Calculated results with some random noise added

We ran approximate DFT-HSE06 on Al on Si's site next to interstitial F in α-quartz SiO2 (P3221) (remark: Al_Si–F_i can rearrange into a lower defect; F_i can rearrange into a lower defect) and found that its binding energy (positive if they attract) (Fermi level at mid-gap) is -1.31 eV.
We ran approximate DFT-HSE06 on Cu migration by the interstitial mechanism in SiGe (F-43m) (ordered zinc-blende, charge +1) (remark: The lowest form's or the saddle's largest moves, in the smaller cell and then in HSE06, add up to over 0.8 Å, so HSE06's value is less sure) and found that its migration barrier (in all three dimensions) is 0.35 eV.
When a pair made of N replacing O and Sr replacing Hf in HfZrO4 (No. 7) (ordered alloy structure) is calculated with approximate DFT-HSE06, the binding energy (positive if they attract) (N_O(-1) + Sr_Hf(-2) → N_O–Sr_Hf(-3)) is -0.96 eV.
When Al on Ti's site next to Mg on Ti's site in rutile TiO2 (P42/mnm) is calculated with approximate DFT-HSE06 (remark: sensitive to the host's soft mode), the binding energy (positive if they attract) (between neutral defects) is 0.52 eV.
When a pair made of Zr replacing Hf and a vacancy on the Hf sublattice in m-HfO2 is calculated with approximate DFT-HSE06 (remark: the host may rearrange around Zr_Hf–v_Hf(0); the host may rearrange around Zr_Hf–v_Hf(-1)), the transition level below conduction band (0/-1) is 3.93 eV.
We ran approximate DFT-HSE06 on Hf on Si's site next to a vacancy of Si in β-Si3N4 (P63/m) (remark: Hf_Si–v_Si(-4) may not be converged; Hf_Si–v_Si can rearrange into a lower defect; v_Si(-4) may not be converged; v_Si can rearrange into a lower defect) and found that its binding energy (positive if they attract) (Hf_Si(0) + v_Si(-4) → Hf_Si–v_Si(-4)) is 2 eV.
When Cu on Zn's site next to Sn on Zn's site in wurtzite ZnO (P63mc) is calculated with approximate DFT-HSE06, the binding energy (positive if they attract) (Fermi level at the valence band's top) is 0.96 eV.
We ran approximate DFT-HSE06 on a pair made of As replacing Si and a C interstitial in 4H-SiC (No. 186) and found that its binding energy (positive if they attract) (Fermi level at mid-gap) is 0.07 eV.
We ran approximate DFT-HSE06 on a pair made of Ga replacing Mg and Sc replacing Mg in MgO and found that its transition level above valence band (0/-1) is 6.3 eV.
We ran approximate DFT-r2SCAN on Ge diffusing interstitially in AlN (neutral) and found that its migration barrier (within the (0 0 1) plane) is 1.64 eV.
We ran approximate DFT-HSE06 on a pair made of Y replacing Ca and a vacancy on the Ca sublattice in fluorite CaF2 (remark: the host may rearrange around Y_Ca–v_Ca(+1); the host may rearrange around v_Ca(0)) and found that its binding energy (positive if they attract) (Y_Ca(+1) + v_Ca(0) → Y_Ca–v_Ca(+1)) is 0.19 eV.
We ran approximate DFT-HSE06 on Al replacing Zr in baddeleyite (ZrO2) (remark: the host may rearrange around Al_Zr(+1)) and found that its transition level above valence band (+1/0) is 0.88 eV.
When He migration by the interstitial mechanism in La2O3 (P-3m1) (hexagonal, charge 0) is calculated with approximate DFT-HSE06 (remark: The lowest form's or the saddle's largest moves, in the smaller cell and then in HSE06, add up to over 0.8 Å, so HSE06's value is less sure), the migration barrier (within the (0 0 1) plane) is 0.92 eV.
When a pair made of F replacing O and F replacing O in θ-Al2O3 (No. 12) is calculated with approximate DFT-HSE06, the binding energy (positive if they attract) (Fermi level at mid-gap) is -0.02 eV.
When B on N's site next to C on N's site in h-BN (P63/mmc) is calculated with approximate DFT-HSE06 (remark: B_N–C_N(+3) may not be converged; B_N(+1) may not be converged), the binding energy (positive if they attract) (B_N(+1) + C_N(+1) + h⁺ → B_N–C_N(+3)) is 2.28 eV.
When a pair made of Hf replacing Ge and the H interstitial in hexagonal GeO2 is calculated with approximate DFT-HSE06, the binding energy (positive if they attract) (between neutral defects) is 0.18 eV.
When a pair made of substitutional B and substitutional Ga in Ge is calculated with approximate DFT-HSE06, the binding energy (positive if they attract) (between neutral defects) is -0.02 eV.
We ran approximate DFT-HSE06 on In on Si's site next to N on Si's site in diamond cubic Si (Fd-3m) (remark: at or just beyond a band edge in HSE06) and found that its transition level above valence band (0/-1) is 2.02 eV.
When a pair made of Si replacing Ga and a N interstitial in GaN is calculated with approximate DFT-HSE06, the binding energy (positive if they attract) (between neutral defects) is 1.95 eV.
We ran approximate DFT-HSE06 on P on Te's site next to a vacancy of Te in zinc-blende CdTe (F-43m) and found that its binding energy (positive if they attract) (P_Te(-1) + v_Te(+2) → P_Te–v_Te(+1)) is 0.48 eV.
We ran approximate DFT-HSE06 on a pair made of Hf replacing Y and an O interstitial in cubic Y2O3 and found that its binding energy (positive if they attract) (between neutral defects) is 2.84 eV.